Estimated by a model fitted to DFT

crystal; theory; remark; work of separation [J/m²]
Fm-3m CdO(100) on P42/mnm SnO2(110); estimated r²SCAN+rVV10; -; 1.59
NbIr (101) [P4/mmm] grown on Y₂C (0001) [R3̄m]; estimated r²SCAN+rVV10; -; 3.16
ZrSi₂ (021) [Cmcm] grown on Co₂MnGa (110) [Fm3̄m]; estimated r²SCAN+rVV10; -; 3.42
Ti₅Si₄ (101) [P4₁2₁2] grown on SrNiF₆ (101̄0) [R3̄m]; estimated r²SCAN+rVV10; this method failed a lab check: work of separation; 4.18
Fm-3m Al(110) on P4/nmm CaHI(001); estimated r²SCAN+rVV10; this method failed a lab check: work of separation; 0.24
CaWO₄ (001) [I4₁/a] grown on Cs₂TeBr₆ (100) [Fm3̄m]; estimated r²SCAN+rVV10; -; 0.24
Ba₂SnO₄ (001) [I4/mmm] grown on CaCl₂ (100) [Pnnm]; estimated r²SCAN+rVV10; -; 0.23
film of CoAl (110) on ThO₂ (111); estimated r²SCAN+rVV10; this method failed a lab check: a work of adhesion's change between two substrates; 1.1
P43212 Y2Ge2O7(001) on I4/mmm Sr4P2O(001); estimated r²SCAN+rVV10; -; 1.27
I-4 Ni3P(100) on Pm-3m RuAl(110); estimated r²SCAN+rVV10; -; 4.08
FeAl₃Si₂ (100) [Pbcn] grown on TiPtSn (100) [F4̄3m]; estimated r²SCAN+rVV10; this method failed a lab check: work of separation; 2.44
PdTe (0001) [P6₃/mmc] grown on GaAs (111)B [F4̄3m]; estimated r²SCAN+rVV10; this method failed a lab check: work of separation; 1.92
BAs (111)A [F4̄3m] grown on Ca₂SnO₄ (010) [Pbam]; estimated r²SCAN+rVV10; -; 2.91
Pm-3n Nb3Au(110) on Im-3m Na(100); estimated r²SCAN+rVV10; -; 1.4
Cr₅B₃ (001) [I4/mcm] grown on Bi₂TeO₆ (010) [Cmce]; estimated r²SCAN+rVV10; this method failed a lab check: work of separation; 4.15
ZrSi₂ (010) [Cmcm] grown on Mo₂C (101) [Pbcn]; estimated r²SCAN+rVV10; -; 4.57
Cu (100) [Fm3̄m] grown on ScB₁₂ (100) [Fm3̄m]; estimated r²SCAN+rVV10; -; 3.29
Fd-3m MgCu2(100) on I-42m Zr3GeO8(001); estimated r²SCAN+rVV10; this method failed a lab check: work of separation; 1.68
film of CuAu (101) on Al-ended AlB₂ (0001); estimated r²SCAN+rVV10; this method has passed no lab check, and failed one on pairs that react; 2.88
La₂BiO₂ (103) [I4/mmm] grown on Nb₂GaC (0001) [P6₃/mmc]; estimated r²SCAN+rVV10; -; 2.35
Cs (110) [Im3̄m] grown on Bi (0001) [R3̄m]; estimated r²SCAN+rVV10; -; 0.55
Pd₂B (101) [Pnnm] grown on Zr₃AlN (001) [Cmcm]; estimated r²SCAN+rVV10; -; 3.59
TiSi₂ (010) [Cmcm] grown on CdS (112̄0) [P6₃mc]; estimated r²SCAN+rVV10; this method failed a lab check: work of separation; 1.49
NbIr₃ (100) [Pm3̄m] grown on V₂GaC (0001) [P6₃/mmc]; estimated r²SCAN+rVV10; -; 6.22
Fm-3m HfB12(110) on I41md TaP(103); estimated r²SCAN+rVV10; -; 3.06
ScAs (100) [Fm3̄m] grown on AuZn (111) [Pm3̄m]; estimated r²SCAN+rVV10; -; 1.41
Cr₃Si (100) [Pm3̄n] grown on ScSi (111) [Cmcm]; estimated r²SCAN+rVV10; -; 3.37
Ag₃Sn (001) [Pmmn] grown on Pb (100) [Fm3̄m]; estimated r²SCAN+rVV10; -; 1.12
SnO (001) [P4/nmm] grown on Sr₄As₂O (001) [I4/mmm]; estimated r²SCAN+rVV10; -; 0.35
MgO (100) [Fm3̄m] grown on SnF₃ (110) [Fm3̄m]; estimated r²SCAN+rVV10; -; 0.68
Zr₃AlN (021) [Cmcm] grown on CoSi₂ (111) [Fm3̄m]; estimated r²SCAN+rVV10; -; 3.77
film of W (110) on Ta₃N₅ (110); estimated r²SCAN+rVV10; this method failed its lab check; 2.79